Estimates from a network trained on simulations.

Crystal  Symmetry  Functional  Static dielectric constant κ
FeGe₂(CN)₆  No. 147  ML-r2SCAN and r2SCAN+rVV10  5.3
Sc2VCrF10  I4/m  ML-r2SCAN+U and HSE06  7
LiBiO₂  No. 166  ML-DFT-r2SCAN  86
Sr₂OBr₂  No. 72  ML-DFT-r2SCAN  9
LiAlSi₂Se₆  No. 9  ML-HSEsol  7
MgSiAs2  P-4m2  ML-DFT-r2SCAN  11
AsV2O7  P1  ML-DFT-r2SCAN  17
Ce₃ZrSc₈Mn₄S₂₄  No. 128  ML-r2SCAN and r2SCAN+rVV10  22
SrCa₂Bi₂  No. 164  ML-DFT-r2SCAN  14
CaSb₂F₁₂  No. 5  ML-r2SCAN and r2SCAN+rVV10  4.3
LiTiVO4  P43  ML-r2SCAN and HSE06  21
Ba₄Zr₃Se₇S₆  No. 8  ML-r2SCAN and r2SCAN+rVV10  13
Cr₁₃Gd₃O₂₄  No. 5  ML-r2SCAN and HSE06  13
CaCoP₄O₁₂  No. 15  ML-r2SCAN+U and HSE06  5.6
double perovskite Ba₂InNbO₆  -  ML-DFT-r2SCAN  30
Rb₂MgAg₂Te₈Mo₂O₂₄  No. 1  ML-r2SCAN+U and HSE06  15